Machine-learning estimates, not calculations

molybdenum diboride (10-14) [R-3m] deposited on MgAg(111) [Pm-3m] by ML-r2SCAN+rVV10 => W_sep 2.2 J m-2
molybdenum disilicide (001) [I4/mmm] deposited on strontium selenide (100) [Fm-3m] by ML-r2SCAN+rVV10 (remark: this method failed a lab check: work of separation) => W_sep 0.8 J m-2
P4/mmm NbIr(100) on R3c ZnSnO3(11-20) by ML-r2SCAN+rVV10 (remark: this method failed a lab check: work of separation) => W_sep 3.5 J m-2
ruthenium aluminide (110)/titanium dioxide (110) (rutile type) interface by ML-r2SCAN+rVV10 (remark: this method failed a lab check: a work of adhesion's change between two substrates) => W_sep 1.6 J m-2
P63/mmc Mo2GaC(0001) on R-3 CaSnO3(0001) by ML-r2SCAN+rVV10 (remark: this method failed a lab check: work of separation) => W_sep 1.8 J m-2
Im-3m W(110) on Fm-3m PtSn2(111) by ML-r2SCAN+rVV10 => W_sep 2.5 J m-2
tin monosulfide (100) [Pnma] deposited on carbon(110) [Fd-3m] by ML-r2SCAN+rVV10 => W_sep 1.2 J m-2
germanium(100) [Fd-3m] deposited on silicon(100) [Fd-3m] by ML-r2SCAN+rVV10 => W_sep 2.5 J m-2
zirconium disilicide (001) [Cmcm] deposited on antimony(0001) [R-3m] by ML-r2SCAN+rVV10 => W_sep 0.8 J m-2
hafnium dihydride (101) [I4/mmm] deposited on AgCd2GaS4(110) [Pmn21] by ML-r2SCAN+rVV10 (remark: this method failed a lab check: work of separation) => W_sep 0.9 J m-2
scandium monosilicide (001) [Cmcm] deposited on bismuth oxyselenide (101) [I4/mmm] by ML-r2SCAN+rVV10 (remark: this method failed a lab check: work of separation) => W_sep 1.3 J m-2
tantalum diarsenide (20-1) [C2/m] deposited on nickel carbide (10-14) [R-3c] by ML-r2SCAN+rVV10 => W_sep 3.2 J m-2
Ni3Sn4(001) [C2/m] deposited on tungsten(100) [Im-3m] by ML-r2SCAN+rVV10 => W_sep 3.6 J m-2
Rb2P3(001) [Fmmm] deposited on HgCdTe2(001) [P-4m2] [zincblende (100)] by ML-r2SCAN+rVV10 => W_sep 0.4 J m-2
In(101) on N-ended Ta2N(11−21) (ε-Fe2N structure) by ML-r2SCAN+rVV10 (remark: this method has passed no lab check, and failed one on pairs that react) => W_sep 1.1 J m-2
dicobalt boride (211) [I4/mcm] deposited on AuZn(100) [Pm-3m] by ML-r2SCAN+rVV10 => W_sep 3.3 J m-2
platinum digermanide (110) [Pnnm] deposited on zirconium(0001) [P63/mmc] by ML-r2SCAN+rVV10 => W_sep 3.4 J m-2
copper aluminum ditelluride (001) [I-42d] deposited on lanthanum nitride (100) [Fm-3m] by ML-r2SCAN+rVV10 => W_sep 0.6 J m-2
yttrium sesquicarbide (110) [I-43d] deposited on zirconium trialuminide (101) [I4/mmm] by ML-r2SCAN+rVV10 => W_sep 2.4 J m-2
zirconium monogermanide (001) [Pnma] deposited on nickel monosilicide (001) [Pnma] by ML-r2SCAN+rVV10 => W_sep 2.4 J m-2
indium bismuthide (102) [P4/nmm] deposited on dicobalt silicide (001) [Pnma] by ML-r2SCAN+rVV10 => W_sep 1.9 J m-2
cesium oxide (0001) [R-3m] deposited on MgPSe3(0001) [R-3] by ML-r2SCAN+rVV10 => W_sep 0.3 J m-2
zirconium(0001) [P63/mmc] deposited on Rb2P3(111) [Fmmm] by ML-r2SCAN+rVV10 (remark: this method failed a lab check: work of separation) => W_sep 2.1 J m-2
germanium dioxide (10-10) [P3121] deposited on KHgF3(110) [Pm-3m] by ML-r2SCAN+rVV10 => W_sep 1.7 J m-2
P-3m1 Ag2BaS2(10-11) on Pm-3m BaZrO3(100) by ML-r2SCAN+rVV10 => W_sep 1.3 J m-2
Ti2AlC(0001) [P63/mmc] deposited on lanthanum aluminate (0001) [R-3c] by ML-r2SCAN+rVV10 (remark: this method failed a lab check: work of separation) => W_sep 2 J m-2
copper disulfide (100) [Pa-3] deposited on zirconia(001) [P42/nmc] by ML-r2SCAN+rVV10 (remark: this method failed a lab check: work of separation) => W_sep 0.4 J m-2
zinc sulfide (111)B [F-43m] deposited on hafnium diselenide (0001) [P-3m1] by ML-r2SCAN+rVV10 => W_sep 0.3 J m-2
Hf3Ge2(111) [P4/mbm] deposited on Nb3B2(100) [P4/mbm] by ML-r2SCAN+rVV10 => W_sep 3.9 J m-2
Pnma PtSi(101) on I41md TaP(001) by ML-r2SCAN+rVV10 => W_sep 4.3 J m-2
MgAu(100) [Pm-3m] deposited on PtSn(10-10) [P63/mmc] by ML-r2SCAN+rVV10 => W_sep 1.9 J m-2
P6/mmm LaGa2(10-12) on Fm-3m Mg2Ge(110) by ML-r2SCAN+rVV10 (remark: this method failed a lab check: work of separation) => W_sep 1.4 J m-2